# Learned estimates of DFT results (not first-principles results)

Task: estimate the ML-r2SCAN+rVV10 result for AsTe2 (Pnma).
Answer: ΔE_f 0.1 eV atom⁻¹

Q: What does ML-r2SCAN with HSE06 band edges give for the Cu(P) defect in RhP4 (P-1) (growth conditions giving the lowest defect formation energy) (remark: further charges may be stable)?
A: The defect formation energy E^f for a mid-gap Fermi level is 1.8 eV.

Task: estimate the ML-r²SCAN result for Pu2Ta12Ti15Au3 (P3m1).
Answer: ħω_p 2.0 eV

Task: estimate the ML-r²SCAN result for Cu3S2Se (Imm2).
Answer: shear modulus of elasticity 16 GPa

Task: estimate the ML-r²SCAN result for Hf3B3N (R-3m).
Answer: bulk modulus 240 GPa

Task: estimate the ML-HSE06 result for Fr2KLaF6 (P-1).
Answer: predicted band gap E_g 7.9 eV

Q: What does ML-HSE06 give for the V(O) defect in Sr3MgGe5O14 (P321) (remark: further charges may be stable)?
A: The (0/+1) level relative to the valence band maximum is 2.4 eV.

Q: What does ML-r²SCAN give for the Hf2Cu–4H-SiC(000-1) interface?
A: The γ_int is 1.0 J/m^2.